interface of Ge with InxGa1−xAs (x = 0.1875) (substrate: GaAs(001)) | ML-HSE06 + SOC (remark: this method failed a lab check) | electron barrier from Ge into In0.1875Ga0.8125As: -0.18 eV
In0.5625Al0.4375As0.9375Sb0.0625/In0.3125Al0.1875Ga0.5As on InP(001) | ML-HSE06 + SOC (remark: this method failed a lab check) | electron barrier from In0.5625Al0.4375As0.9375Sb0.0625 into In0.3125Al0.1875Ga0.5As: -0.14 eV
Hg0.25Mg0.75Se/ZnTe on ZnTe(110) | ML-HSE06 + SOC (remark: this method failed a lab check) | electron barrier from Hg0.25Mg0.75Se into ZnTe: 1.09 eV
interface of In0.4375Ga0.5625As0.625P0.375 with GaAs1−xPx (x = 0.3125) (substrate: GaAs(001)) | ML-HSE06 + SOC (remark: this method failed a lab check) | electron barrier from In0.4375Ga0.5625As0.625P0.375 into GaAs0.6875P0.3125: 0.31 eV
interface of InxGa1−xAs (x = 0.125) with InxGa1−xP (x = 0.3125) (substrate: GaP(001)) | ML-HSE06 + SOC (remark: this method failed a lab check) | electron barrier from In0.125Ga0.875As into In0.3125Ga0.6875P: 0.17 eV
interface of MgSe with CdxMg1−xSe (x = 0.5) (substrate: InP(001)) | ML-HSE06 + SOC (remark: this method failed a lab check) | electron barrier from MgSe into Cd0.5Mg0.5Se: -0.73 eV
interface of GaP1−xSbx (x = 0.75) with InxGa1−xAs (x = 0.875) (substrate: InAs(001)) | ML-HSE06 + SOC (remark: this method failed a lab check) | electron barrier from GaP0.25Sb0.75 into In0.875Ga0.125As: -0.70 eV
interface of GaSb with Al0.1875Ga0.8125As0.75P0.25 (substrate: GaAs(001)) | ML-HSE06 + SOC (remark: this method failed a lab check) | electron barrier from GaSb into Al0.1875Ga0.8125As0.75P0.25: 0.08 eV
interface of InP with In0.375Ga0.625As0.75Sb0.25 (substrate: AlP0.75Sb0.25(001)) | ML-HSE06 + SOC (remark: this method failed a lab check) | electron barrier from InP into In0.375Ga0.625As0.75Sb0.25: -0.09 eV
interface of In0.1875Ga0.8125As0.5625P0.4375 with GaAs (substrate: Ge(110)) | ML-HSE06 + SOC (remark: this method failed a lab check) | electron barrier from In0.1875Ga0.8125As0.5625P0.4375 into GaAs: -0.04 eV
interface of HgxCd1−xS (x = 0.0625) with In0.5Ga0.5As0.8125P0.0625Sb0.125 (substrate: InP(001)) | ML-HSE06 + SOC (remark: this method failed a lab check) | electron barrier from Hg0.0625Cd0.9375S into In0.5Ga0.5As0.8125P0.0625Sb0.125: 0.03 eV
interface of InxGa1−xSb (x = 0.0625) with InxGa1−xSb (x = 0.125) (substrate: InP(001)) | ML-HSE06 + SOC (remark: this method failed a lab check) | electron barrier from In0.0625Ga0.9375Sb into In0.125Ga0.875Sb: -0.04 eV
interface of InxAl1−xAs (x = 0.1875) with ZnS0.625Se0.0625Te0.3125 (substrate: ZnSe(001)) | ML-HSE06 + SOC (remark: this method failed a lab check) | electron barrier from In0.1875Al0.8125As into ZnS0.625Se0.0625Te0.3125: -0.03 eV
interface of GaAs with AlxGa1−xP (x = 0.125) (substrate: ZnSe(001)) | ML-HSE06 + SOC (remark: this method failed a lab check) | electron barrier from GaAs into Al0.125Ga0.875P: 0.03 eV
In0.4375Ga0.5625As/AlAs0.25Sb0.75 on InP(110) | ML-HSE06 + SOC (remark: this method failed a lab check) | electron barrier from In0.4375Ga0.5625As into AlAs0.25Sb0.75: 0.76 eV
interface of InxAl1−xP (x = 0.75) with CdS (substrate: InP(001)) | ML-HSE06 + SOC (remark: this method failed a lab check) | electron barrier from In0.75Al0.25P into CdS: -0.57 eV
interface of GaAs1−xSbx (x = 0.625) with Al0.875Ga0.125As0.3125Sb0.6875 (substrate: GaSb(001)) | ML-HSE06 + SOC (remark: this method failed a lab check) | electron barrier from GaAs0.375Sb0.625 into Al0.875Ga0.125As0.3125Sb0.6875: 0.65 eV
interface of AlAs1−xPx (x = 0.1875) with Al0.25Ga0.75As0.8125P0.1875 (substrate: GaAs(001)) | ML-HSE06 + SOC (remark: this method failed a lab check) | electron barrier from AlAs0.8125P0.1875 into Al0.25Ga0.75As0.8125P0.1875: 0.27 eV
interface of ZnxCd1−xSe (x = 0.5) with InxAl1−xAs (x = 0.1875) (substrate: InP(110)) | ML-HSE06 + SOC (remark: this method failed a lab check) | electron barrier from Zn0.5Cd0.5Se into In0.1875Al0.8125As: 0.70 eV
Zn0.125Cd0.875Se/Cd0.625Mg0.375Te on ZnTe(001) | ML-HSE06 + SOC (remark: this method failed a lab check) | electron barrier from Zn0.125Cd0.875Se into Cd0.625Mg0.375Te: 1.05 eV
interface of In0.75Ga0.25As0.625Sb0.375 with InxGa1−xSb (x = 0.125) (substrate: Al0.875Ga0.125Sb(001)) | ML-HSE06 + SOC (remark: this method failed a lab check) | electron barrier from In0.75Ga0.25As0.625Sb0.375 into In0.125Ga0.875Sb: 0.59 eV
In0.75Ga0.25Sb/AlAs0.125Sb0.875 on In0.8125Ga0.1875Sb(001) | ML-HSE06 + SOC (remark: this method failed a lab check) | electron barrier from In0.75Ga0.25Sb into AlAs0.125Sb0.875: 0.62 eV
interface of InxGa1−xSb (x = 0.3125) with InAs (substrate: In0.625Al0.375As(001)) | ML-HSE06 + SOC (remark: this method failed a lab check) | electron barrier from In0.3125Ga0.6875Sb into InAs: -0.87 eV
interface of HgxZn1−xS (x = 0.375) with InxAl1−xP (x = 0.5625) (substrate: GaAs(001)) | ML-HSE06 + SOC (remark: this method failed a lab check) | electron barrier from Hg0.375Zn0.625S into In0.5625Al0.4375P: 0.79 eV